Approximate values from a learned model for materials that may not exist

Q: What does ML-DFT (r2SCAN) give for the (121) surface of Ru9Sn (space group P4/m)?
A: The work function is 4.87 eV.